Estimates, from a fitted model

Each compound, then its ML-estimated ionization energy [electronvolts]
H₅SnCN₂Cl₃ = 6.8
Li₈Sb₂O₉ = 6.4
Rb₁.₂₁N₀.₇₉H₀.₄₈TeCl₆ = 7.3
Ga₂TeSn (space group P6₃/mmc, hexagonal) = 4.8
PtBr2 = 6.5
HfS0.7Se1.3 = 6.4
FOSN = 8.4
K₂₄Dy₂Ge₃O₂₁ = 3.5